# Properties predicted by machine learning for materials that may not exist (not calculations)

When zirconium molybdenum tungsten oxide (Zr3Mo2W4O24) (space group P41) is calculated with ML-r²SCAN+U, the volume is 16.3 Å³ per atom.
We ran ML-r²SCAN+rVV10 with HSE06 band edges on hydrogen at an interstitial site in silver cadmium indium selenide (AgCdInSe3) (space group Cm) (in the growth limit that most favours this defect) (remark: further charges may be stable) and found that its formation energy with Fermi level at valence band top (charge +1) is 0.85 eV.
When RaHf(BO3)2 (space group R-3c) is calculated with ML-r²SCAN, the strongest infrared line is 1206 cm-1.
When the Y-V-Ru-Ir compound Y2VRu5Ir2 (space group P4/mbm) is calculated with ML-r²SCAN, the unscreened plasma energy of free electrons is 3.88 eV.
When Mn3Fe2Bi(PO4)6 (space group P1) is calculated with ML-HSE06, the estimated least direct gap is 2.00 eV.
When the Sc-Co-Ru compound Sc3CoRu2 (space group P4/mmm) is calculated with ML-r²SCAN, the lowest plasma frequency is 3.95 eV.
When substitutional hydrogen on the selenium site in lanthanum copper gallium selenide (La2CuGaSe5) (space group Cmc21) (in the growth limit that most favours this defect) is calculated with ML-r²SCAN+rVV10 with HSE06 band edges (remark: further charges may be stable), the formation energy with Fermi level at valence band top (charge 0) is 2.20 eV.
When C11H10Br2CuIB2S2 (space group P-1) is calculated with ML-r²SCAN+rVV10, the cohesive energy with spin-orbit coupling is 4.77 eV/atom.